Rough figures, taken from calculations and perturbed at random

4H-SiC (P63mc), Be on Si's site next to P on Si's site by approximate HSE06 hybrid DFT -> binding energy of the complex for neutral defects (positive if bound) 3.54 eV
hafnon (hafnium silicate), fluorine at the oxygen position paired with silicon on the hafnium site by approximate HSE06 hybrid DFT -> binding energy of the complex for neutral defects (positive if bound) 2.52 eV
wurtzite beryllium oxide, beryllium vacancy paired with the beryllium vacancy by approximate HSE06 hybrid DFT (remark: v_Be–v_Be(-4) may not be converged; v_Be–v_Be can rearrange into a lower defect) -> binding energy of the complex for V_Be′′ + V_Be′′ ⇌ (V_Be-V_Be)′′′′ (positive if bound) -2.19 eV
β-gallium oxide, fluorine at the oxygen position paired with indium at the gallium position by approximate HSE06 hybrid DFT -> binding energy of the complex for neutral defects (positive if bound) 0.19 eV
wurtzite gallium nitride, arsenic at the nitrogen position paired with a beryllium interstitial defect by approximate HSE06 hybrid DFT -> binding energy of the complex for E_F at the VBM (positive if bound) -0.71 eV
C-type yttrium oxide, aluminum at the yttrium position paired with germanium at the yttrium position by approximate HSE06 hybrid DFT (remark: the host may rearrange around Al_Y–Ge_Y(+3)) -> binding energy of the complex for Al_Y•• + Ge_Y• ⇌ (Al_Y-Ge_Y)••• (positive if bound) 0.62 eV
monoclinic zirconia (P2_1/c), fluorine at the oxygen position paired with the zirconium vacancy by approximate HSE06 hybrid DFT (remark: F_O–v_Zr can rearrange into a lower defect; v_Zr can rearrange into a lower defect) -> binding energy of the complex for F_O• + V_Zr′′′′ ⇌ (F_O-V_Zr)′′′ (positive if bound) 1.47 eV
h-boron nitride (P6_3/mmc), carbon at the nitrogen position paired with the nitrogen vacancy by approximate HSE06 hybrid DFT (remark: C_N–v_N(+2) has rearranged away from the named sites) -> binding energy of the complex for C_N• + V_N• ⇌ (C_N-V_N)•• (positive if bound) 0.91 eV
bixbyite indium oxide (Ia-3), nitrogen at the oxygen position paired with the oxygen vacancy by approximate HSE06 hybrid DFT -> binding energy of the complex for neutral defects (positive if bound) 1.62 eV
CaF2 (Fm-3m), O on F's site next to a vacancy of F by approximate HSE06 hybrid DFT -> binding energy of the complex for O_F′ + V_F′ ⇌ (O_F-V_F)′′ (positive if bound) -0.45 eV
α-SnO (P4/nmm), Y on Sn's site next to a vacancy of O by approximate HSE06 hybrid DFT (remark: Y_Sn–v_O(+1) has rearranged away from the named sites) -> binding energy of the complex for neutral defects (positive if bound) 0.01 eV
2H-tungsten diselenide, oxygen at the selenium position paired with rhenium at the tungsten position by approximate HSE06 hybrid DFT (remark: the donor level of Re_W is probably too deep) -> binding energy of the complex for O_Se× + Re_W′ ⇌ (O_Se-Re_W)′ (positive if bound) 0.11 eV
CuAu-type InGaAs2, sulfur at the arsenic position paired with the indium vacancy, alloy in an ordered configuration by approximate HSE06 hybrid DFT (remark: v_In can rearrange into a lower defect) -> binding energy of the complex for neutral defects (positive if bound) 1.69 eV
m-hafnium oxide, fluorine at the oxygen position paired with lanthanum at the hafnium position by approximate HSE06 hybrid DFT -> binding energy of the complex for F_O• + La_Hf′ ⇌ (F_O-La_Hf)× (positive if bound) 0.11 eV
diamond cubic Si (Fd-3m), In on Si's site next to interstitial C by approximate HSE06 hybrid DFT -> binding energy of the complex for In_Si′ + C_i• ⇌ (In_Si-C_i)× (positive if bound) 0.63 eV
wurtzite zinc oxide (P6_3mc), copper at the zinc position paired with a hydrogen interstitial defect by approximate HSE06 hybrid DFT -> binding energy of the complex for E_F at the VBM (positive if bound) 0.24 eV
hexagonal lanthanum oxide (P-3m1), nitrogen at the oxygen position paired with nitrogen at the oxygen position by approximate HSE06 hybrid DFT (remark: a level of N_O–N_O may be missing) -> binding energy of the complex for neutral defects (positive if bound) 0.27 eV
rutile germanium dioxide, silicon at the germanium position paired with the germanium vacancy by approximate HSE06 hybrid DFT (remark: Si_Ge–v_Ge(+2) can rearrange into a lower defect; Si_Ge–v_Ge can rearrange into a lower defect; v_Ge(0) can rearrange into a lower defect; the host may rearrange around v_Ge(0); v_Ge can rearrange into a lower defect) -> binding energy of the complex for Si_Ge× + V_Ge× + 2 h⁺ ⇌ (Si_Ge-V_Ge)•• (positive if bound) 0.36 eV
zinc-blende gallium arsenide, beryllium at the gallium position paired with the arsenic vacancy by approximate HSE06 hybrid DFT (remark: v_As can rearrange into a lower defect) -> binding energy of the complex for neutral defects (positive if bound) 1.48 eV
diamond (carbon), nitrogen on a lattice site paired with silicon on a lattice site by approximate HSE06 hybrid DFT -> binding energy of the complex for neutral defects (positive if bound) 1.69 eV
InGaZnO4 (IGZO) (P2/m), fluorine at the oxygen position paired with fluorine at the oxygen position, alloy in an ordered configuration by approximate HSE06 hybrid DFT -> binding energy of the complex for neutral defects (positive if bound) -0.37 eV
diamond-cubic germanium (Fd-3m), gallium on a lattice site paired with gallium on a lattice site by approximate HSE06 hybrid DFT (remark: Ga_Ge–Ga_Ge(-1) may not be converged) -> binding energy of the complex for Ga_Ge′ + Ga_Ge′ + h⁺ ⇌ (Ga_Ge-Ga_Ge)′ (positive if bound) -0.52 eV
rock-salt magnesium oxide, boron at the magnesium position paired with scandium at the magnesium position by approximate HSE06 hybrid DFT -> binding energy of the complex for B_Mg• + Sc_Mg• ⇌ (B_Mg-Sc_Mg)•• (positive if bound) -0.07 eV
antiferrodistortive strontium titanate, scandium at the titanium position paired with the oxygen vacancy by approximate HSE06 hybrid DFT (remark: sensitive to the host's soft mode; the perfect host can distort, which the reference lacks) -> binding energy of the complex for Fermi level at the host's own trapped hole's level (positive if bound) -0.16 eV
beta-Si3N4 (P63/m), Si on N's site next to a vacancy of N by approximate HSE06 hybrid DFT -> binding energy of the complex for E_F at the CBM (positive if bound) 1.01 eV
zinc-blende gallium phosphide, sulfur at the phosphorus position paired with the gallium vacancy by approximate HSE06 hybrid DFT (remark: v_Ga can rearrange into a lower defect) -> binding energy of the complex for S_P• + V_Ga′′′ ⇌ (S_P-V_Ga)′′ (positive if bound) 1.77 eV
quartz (silica) (P3_221), hafnium at the silicon position paired with tin at the silicon position by approximate HSE06 hybrid DFT -> binding energy of the complex for E_F at the VBM (positive if bound) 0.01 eV
sphalerite-type cadmium telluride, cadmium vacancy paired with the cadmium vacancy by approximate HSE06 hybrid DFT (remark: v_Cd–v_Cd can rearrange into a lower defect) -> binding energy of the complex for V_Cd′′ + V_Cd′ ⇌ (V_Cd-V_Cd)′′′ (positive if bound) -0.15 eV
wurtzite aluminum nitride (P6_3mc), boron at the aluminum position paired with a nitrogen self-interstitial by approximate HSE06 hybrid DFT -> binding energy of the complex for B_Al× + N_i• ⇌ (B_Al-N_i)• (positive if bound) 0.97 eV
anatase (titanium dioxide), fluorine at the oxygen position paired with magnesium at the titanium position by approximate HSE06 hybrid DFT (remark: the host may rearrange around F_O–Mg_Ti(+1)) -> binding energy of the complex for F_O• + Mg_Ti× ⇌ (F_O-Mg_Ti)• (positive if bound) 0.22 eV
HfZrO4 (HZO) (Pc), lanthanum at the hafnium position paired with a hydrogen interstitial defect, alloy in an ordered configuration by approximate HSE06 hybrid DFT -> binding energy of the complex for La_Hf× + H_i• ⇌ (La_Hf-H_i)• (positive if bound) 0.23 eV
zinc-blende SiGe (F-43m), boron at the silicon position paired with carbon at the silicon position, alloy in an ordered configuration by approximate HSE06 hybrid DFT (remark: B_Si–C_Si(-1) can rearrange into a lower defect; B_Si(-1) can rearrange into a lower defect; C_Si(0) can rearrange into a lower defect) -> binding energy of the complex for E_F at the VBM (positive if bound) -0.14 eV